Crystal  Functional  Result
La solute in Co at 550 K  ML-r2SCAN meta-GGA  segregation free energy at grain boundaries (ΔF$_{seg}$) -1.98 eV
ZrNi$_2$Si$_2$/SiGe(110)  ML-r2SCAN meta-GGA  areal energy density of the interface 1.29 J m⁻²